Estimated by a model fitted to DFT

| formula | symmetry | system | method | remark | result |
|---|---|---|---|---|---|
| antiferrodistortive SrTiO3 | - | one Mo atom in place of a host Ti atom paired with one Hf atom in place of a host Ti atom at nearest-neighbour distance | surrogate HSE06 | shallow levels aren't counted | +2/+1 transition level relative to the CBM (downward) 0.75 eV |
| β-Ga2O3 | - | Fe on Ga's site next to interstitial C | ML-predicted HSE06 | shallow levels aren't counted | energy of the +3/+2 transition below the conduction band bottom 3.91 eV |
| cuprite (Cu2O) | - | Nb on the Cu sublattice and the Nb_Cu substitutional defect on neighbouring sites | estimated HSE06 | shallow levels aren't counted | distance of the +2/+1 level below the conduction band 0.86 eV |
| bixbyite In2O3 | Ia-3 | nearest-neighbour configuration of one S atom in place of a host O atom and As at a site normally held by O | ML-estimated HSE06 | shallow levels aren't counted | E_C − ε(+3/+1) 1.07 eV |
| cubic diamond (C) | - | vanadium at an interstitial site next to a native C interstitial | surrogate HSE06 hybrid DFT | shallow levels aren't counted | transition level below conduction band (0/-1) 1.02 eV |
| monoclinic HfO2 | - | Ta on Hf's site next to interstitial Na | surrogate HSE06 | shallow levels aren't counted | 0/-1 transition level relative to the CBM (downward) 0.07 eV |
| bixbyite Sc2O3 | - | Ni_Sc substitution next to sulfur in place of one oxygen atom | ML-HSE06 | shallow levels aren't counted | distance of the +4/+3 level below the conduction band 5.42 eV |
| bixbyite Y2O3 | - | Zr on Y's site next to interstitial Ni | ML-estimated HSE06 | shallow levels aren't counted | distance of the -1/-2 level below the conduction band 0.03 eV |
| θ-Al2O3 | - | Ag_Al-Co_i complex | surrogate HSE06 | shallow levels aren't counted | 0/-1 level below the conduction band minimum 2.92 eV |
| rock-salt MgO | - | Be_Mg-Re_Mg pair | surrogate HSE06 | shallow levels aren't counted | transition level below conduction band (+2/+1) 3.04 eV |
| wurtzite ZnO | P63mc | P on the O site paired with a Cr atom at an interstitial site | estimated HSE06 | shallow levels aren't counted | depth of the +3/+2 level below the CBM 2.32 eV |
| β-Si3N4 | P63/m | Hf on Si's site next to Te on N's site | ML-HSE06 | shallow levels aren't counted | ε(-1/-2) measured down from the conduction band edge 0.34 eV |
| quartz (SiO2) | P3221 | complex of iron substituting for silicon and tin at a silicon site | ML-predicted HSE06 | shallow levels aren't counted | transition level below conduction band (-1/-2) 0.78 eV |
| diamond cubic Si | Fd-3m | extra, interstitial Cu atom next to an extra, interstitial H atom | surrogate HSE06 | shallow levels aren't counted | +2/0 thermodynamic level below the CBM 1.1 eV |
| alpha-Ge | - | Ag on the Ge sublattice as a nearest neighbour of C on the Ge sublattice | estimated HSE06 | shallow levels aren't counted | E_C − ε(0/-1) 0.62 eV |